Estimates for ideal, clean interfaces

{"formula": "orthorhombic LaAsTe(001) grown on hexagonal Si3N4(10-10)", "xc": "estimated r2SCAN+rVV10", "work of separation per unit area [J/m^2]": 2.11}
{"formula": "P4/mmm NbRu(111) on Fm-3m InTe(110)", "xc": "estimated r2SCAN+rVV10", "work of separation per unit area [J/m^2]": 2.65}
{"formula": "cubic Al(111) grown on orthorhombic CaCl2(110)", "xc": "estimated r2SCAN+rVV10", "remark": "this method failed a lab check: work of separation", "work of separation per unit area [J/m^2]": 0.24}
{"formula": "cubic PrB6(111) grown on monoclinic Ni3Sn4(100)", "xc": "estimated r2SCAN+rVV10", "work of separation per unit area [J/m^2]": 2.13}